Sr2GeO4 (P21/c), N on O's site by ML-r2SCAN with HSE06 band edges (remark: further charges may be stable) => (0/−) charge transition level above the VBM 2.80 eV
trigonal VBi2WSe4 (P3m1) by ML-r2SCAN+rVV10 => elastic shear modulus 21.4 GPa
Zn–Al2O3 interface by ML-r²SCAN (remark: a learned potential made the glass) => unrelaxed work of separation 0.72 J/m²
amorphous 40.5Nb2O5-41.3HfO2-18.3La2O3 (mol%) by ML-r2SCAN with HSE06's shift (remark: a learned potential made the glass; this method failed a lab check) => estimated optical gap E_opt from Tauc extrapolation 4.43 eV
monoclinic Cs2K4Se2S (C2/m) by ML-r2SCAN+rVV10 => electron effective mass 0.35 m₀
amorphous Hf56Ca22B15Ba7 oxide by ML-r2SCAN+rVV10 (remark: a learned potential made the glass) => density ρ 6.85 g/cm3
hexagonal Cu2Ga(21-30) surface (P63/mmc) by ML-r²SCAN => work function Φ 4.62 eV
tetragonal BaAu2O4(100) on a cubic LiI(100) substrate by ML-r2SCAN+rVV10 with HSE06 band edges => valence band offset Ev(BaAu2O4) − Ev(LiI) -0.45 eV
amorphous Ti52W22Co26 by ML-r²SCAN (remark: a learned potential made the glass) => density ρ 8.96 g/cm3
tetragonal LiIn2GaSb2S2 (P-4m2) by ML-r2SCAN+rVV10 => formation energy -0.58 eV atom⁻¹
amorphous SiO2/HfO2 with an oxide layer of 75% Ca and 25% Mo by ML-r²SCAN (remark: a learned potential made the glass; this method failed a lab check; the HfO2 is largely crystalline) => change in threshold voltage -0.673 V
cubic LaN(100)/cubic Li2S(110) interface, coincidence cell 3 by ML-r2SCAN+rVV10 (remark: this method failed a lab check) => W_sep 0.68 J/m²
TiNbAlC (P-6m2) by ML-r²SCAN => Drude plasma frequency 3.22 eV
monoclinic zinc diphosphide (P21/c), Ge_P defect by ML-r2SCAN with HSE06 band edges (remark: further charges may be stable) => (0/−) charge transition level above the VBM 0.87 eV
monoclinic K2SnSi3As6(101) surface (C2/c), from the bulk band edges by ML-r2SCAN+rVV10 => VBM depth below vacuum 4.24 eV
rhombohedral Sc3N2H2 (R-3m) by ML-r2SCAN+rVV10 => estimated band gap Eg 0.00 eV
monoclinic Sr2Pd6As (C2/m) by ML-r²SCAN => Drude plasma frequency 3.37 eV
tetragonal Rb2NbI5Cl (I4mm) by ML-r2SCAN+rVV10 => mh* 7.0 m₀
rhombohedral beryllium aluminium oxide (R-3), temperature: 300 by ML-r²SCAN => r2SCAN-BTE orientationally averaged lattice thermal conductivity at 300 K in the isotopically pure limit 30.5 W/(m K)
orthorhombic OsAs2(101) covered by cubic Rh2P(110) by ML-r2SCAN+rVV10 with HSE06 band edges (remark: this method failed a lab check) => barrier height ΦBn 0.68 eV
tetragonal SnO(001)/rhombohedral Sb2Te3(0001) interface by ML-r2SCAN+rVV10 (remark: this method failed a lab check) => W_sep 0.28 J/m²
AlMo3O6 (P-62m), (11-20) surface by ML-r²SCAN => surface energy 1.42 J/m²
Al(001) on SrMoO4(001) (scheelite structure) by ML-r2SCAN+rVV10 with HSE06 band edges => barrier height ΦBn 0.57 eV
Cu(001) bonded to YVO4(100) (zircon type) by ML-r2SCAN+rVV10 with HSE06 band edges => barrier height ΦBn 0.33 eV
Ca0.6Si0.4O1.02N0.25/GaN by ML-r2SCAN with hybrid band edges (remark: a learned potential made the glass; this method failed a lab check) => conduction band offset (CBO, barrier for electrons) 1.97 eV
largely disordered AlZr–Al2O3 interface by ML-r²SCAN (remark: a learned potential made the glass) => unrelaxed work of separation 2.75 J/m²
rhombohedral K2CdSnCl6 (R3) by ML-r2SCAN+rVV10 => formation energy -1.70 eV atom⁻¹
FrCs2BeZn2As3 (P63/mmc), (11-20) surface, from the bulk band edges by ML-HSE06 => VBM depth below vacuum 3.28 eV
Nb3BiMo3Pb (C222) by ML-r²SCAN => formation energy 0.02 eV atom⁻¹
tetragonal potassium orthotungstate (I4/mmm), K vacancy diffusion, ion charge: 1, path: the easiest by ML-r2SCAN on a learned potential's paths => barrier height for migration 0.78 eV
a-Ge37Ga4Se59 by ML-r2SCAN+rVV10 (remark: a learned potential made the glass) => density ρ 4.52 g/cm3
AuCu on GaN(10-10) by ML-r²SCAN => energy per unit interface area 1.60 J/m²